According to ML-r²SCAN+D3, amorphous Se0.38As0.29Te0.21Sb0.12 (remark: a learned potential made the glass) has a predicted band gap Eg excluding band-tail states of 1.33 eV.